Approximate values: calculated results with some random noise added.

When the Si<sub>Hf</sub>–B<sub>Si</sub> center in tetragonal HfSiO<sub>4</sub> (I4<sub>1</sub>/amd) (remark: the host may rearrange around B_Si–Si_Hf(+2)) is treated with approximate HSE06, the metastable (2+/+) CTL below the CBM is about 6.83 eV.
Method: approximate r2SCAN+rVV10; property: work of separation (WoS); structure: Ru(0001) on top of SnO(001) (remark: this method failed its lab check); value: about 2.36 J/m2.
The approximate HSE06 result for the complex binding energy (neutral defects, energy cost of separating the pair) of As on Ge's site next to Sb on Ge's site in rutile GeO2 (P42/mnm) is 1.26 eV.
Approximate HSE06 (+/0) CTL above the VBM for the P<sub>Ge</sub>–N<sub>O</sub> center in α-quartz GeO<sub>2</sub>: 1.91 eV.
For the segregation energy from bulk Si<sub>0.5</sub>Ge<sub>0.5</sub> for In in place of Ge or Si at the interface of Si0.5Ge0.5 on Si(110) (1.19×10¹⁴ per cm²) (remark: the alloy is an ordered stand-in), the approximate r2SCAN value is about 0.01 eV.
Note that the approximate r2SCAN segregation energy from bulk Si<sub>0.5</sub>Ge<sub>0.5</sub> for Si<sub>0.5</sub>Ge<sub>0.5</sub> on Ge(001) with a substitutional Te impurity (Ge or Si site) at the interface (0.78×10¹⁴ cm⁻²) (remark: the alloy is an ordered stand-in) is about 0.11 eV.
The short answer is that the approximate r2SCAN unrelaxed work of adhesion for a film of crystalline IrTi on amorphous Al<sub>2</sub>O<sub>3</sub>, with 2 O/nm² at the interface (remark: a learned potential made the glass) is 3.5 J/m2.
If approximate HSE06 is used for GaP on Si(001) with S incorporated on Si sites at the interface (1.69×10¹⁴ cm⁻²), the resulting impurity energy at the interface relative to the Si interior is about -0.4 eV.
The entry for a film of crystalline Ti<sub>3</sub>ZrC<sub>4</sub> on amorphous HfO<sub>2</sub>, with 4.5 O/nm² at the interface (remark: a learned potential made the glass) records the approximate r2SCAN unrelaxed work of adhesion as 3.62 J/m2.
The approximate r2SCAN functional places the migration energy barrier E<sub>m</sub> parallel to the (0 0 1) plane for B migration by the interstitial mechanism in Si2N2O (Cmc21, orthorhombic, charge -1) at about 3.2 eV.
